# ML estimates for possibly hypothetical materials (not first-principles results)

Within ML-r2SCAN+rVV10 with HSE06 band edges, a missing selenium atom in BaCaHgSe$_{3}$ (P3) (at the allowed chemical potentials that minimize its formation energy) (remark: further charges may be stable) is found to have a defect formation energy at mid-gap of 1.27 eV. Within ML-r2SCAN+rVV10 with HSE06 band edges, substitutional lithium on the cadmium site in HgCdSeS (R3m) (at the allowed chemical potentials that minimize its formation energy) (remark: further charges may be stable) is found to have a defect formation energy at mid-gap of 0.36 eV. Within ML-r2SCAN with HSE06 band edges, Hg on Al's site in ScAlCO (P63mc) (in the growth that favours it most) (remark: further charges may be stable) is found to have a defect formation energy at mid-gap of 4.09 eV. Antisite sulfur on the lutetium sublattice in Ag$_{2}$LuBS$_{4}$ (I$\bar{4}$) (at the allowed chemical potentials that minimize its formation energy) was studied in ML-r2SCAN with HSE06 band edges (remark: further charges may be stable), where its defect formation energy at mid-gap equals 0.89 eV. Within ML-r2SCAN with HSE06 band edges, antisite tantalum on the zinc sublattice in Zn$_{2}$TaN$_{3}$ (Fd$\bar{3}$m) (at the allowed chemical potentials that minimize its formation energy) (remark: further charges may be stable) is found to have a defect formation energy at mid-gap of 0.91 eV. La on Sn's site in La2Sn2O5 (Cmme) (in the growth that favours it most) was studied in ML-r2SCAN with HSE06 band edges (remark: further charges may be stable), where its defect formation energy at mid-gap equals 1.14 eV. Within an ML model of the study of a defect (r2SCAN, against HSE06's band edges), substitutional lanthanum on the strontium site in SrZn$_{2}$O$_{3}$ (Cmc2$_{1}$) (remark: further charges may be stable) is found to have an energy of formation of the defect with the Fermi energy at the gap centre, in the growth limit that favours it of -0.90 eV. Within ML-r2SCAN+rVV10 with HSE06 band edges, substitutional magnesium on the gallium site in In$_{3}$GaAs$_{4}$ (P$\bar{4}$3m) (at the allowed chemical potentials that minimize its formation energy) (remark: further charges may be stable) is found to have a defect formation energy at mid-gap of 0.40 eV.